ML estimates for materials that may not exist

1. Be2FeSi3AsP5 (I-42d), (211) slab: ML-DFT (r2SCAN) surface energy 1.21 J/m2
2. amorphous silicon calcium oxynitride (Ca/(Si+Ca) = 0.19, N/(N+O) = 0.52): ML-r²SCAN with HSE06's shift (remark: a learned potential made the glass; this method failed a lab check) estimated Tauc gap 5.09 eV
3. Hf2RhN (Cmcm): ML-DFT (r2SCAN) formation energy -1.35 eV/atom
4. ZrIr2Zn (Fm-3m): ML-DFT (r2SCAN) formation energy -0.74 eV/atom
5. Zr10CdBi6Pt (Pc), (10-1) slab: ML-DFT (r2SCAN) work function 3.88 eV
6. Pt (platinum) (Fm-3m), isolated Mn impurity: ML-DFT (r2SCAN) heat of solution from its element -2.15 eV
7. Ga8Bi3Sb5 (P-4): ML-r²SCAN+rVV10 shear modulus 30.9 GPa
8. film of cubic CoSi2(111) on triclinic Fe3Al2Si3(001): ML-r²SCAN+rVV10 with HSE06 band edges (remark: this method failed a lab check) electron barrier 0.80 eV
9. BeSnN2 (I-42d): ML-DFT (PBEsol) formation energy -0.42 eV/atom
10. NiTe2/1L-BiOBr junction: ML-r²SCAN+rVV10 unrelaxed work of separation 0.24 J/m²
11. GaZrPO6 (P321): ML-DFT (r2SCAN) bulk modulus 214 GPa
12. a-B0.83P0.17: ML-DFT (r2SCAN) (remark: a learned potential made the glass; the modulus is about 15% above a fully relaxed glass's) Young's modulus 197 GPa
13. ErYO2(SeO4) (Cc): ML-r²SCAN and r²SCAN+rVV10 static dielectric constant 11.8
14. c-BN(110)/tetragonal ScVO4(101) stack: ML-r²SCAN+rVV10 (remark: this method failed a lab check) work of separation 0.99 J/m²
15. AgMg(110)/NaTaO3(010): ML-r²SCAN+rVV10 with HSE06 band edges electron barrier 0.15 eV
16. amorphous silicon strontium aluminum oxynitride (Sr/(Si+Sr+Al) = 0.43, Al/(Si+Sr+Al) = 0.13, N/(N+O) = 0.21): ML-hybrid DFT (HSE06) (remark: a learned potential made the glass) estimated gap with tail states 4.05 eV
17. Y2Pd2O7 (I422): ML-DFT (r2SCAN) static dielectric constant 15.1
18. SrScBS4 (P2_1/m), (10-3) slab: ML-DFT (r2SCAN) ionization potential 5.52 eV
19. P63/mmc PtSn(10-10) on P63mc CdSe(11-20): ML-r²SCAN+rVV10 (remark: this method failed a lab check) work of separation 0.75 J/m²
20. InAs/In0.25Ga0.75As0.5Sb0.5 heterojunction on GaSb(001): ML-HSE06 + SOC (remark: this method failed a lab check) hole barrier from the first layer into the second -0.40 eV
21. AlP/Al0.4375Ga0.5625As0.1875P0.8125 heterojunction on GaAs(001): ML-HSE06 + SOC (remark: this method failed a lab check) electron barrier from the first layer into the second 0.32 eV
22. Fr3Bi2Br9 (P-3m1), Pb substituting for Bi, at the allowed chemical potentials that minimize its formation energy: ML-r²SCAN+rVV10 with HSE06 band edges (remark: further charges may be stable) formation energy with Fermi level in mid gap 0.22 eV
23. Ca3Mn2W2O12 (P1): ML-HSE06, on the structure from r²SCAN+U electronic permittivity 4.82
24. AgHg2AlS4 (I-4): ML-hybrid DFT (HSE06) estimated band gap 1.53 eV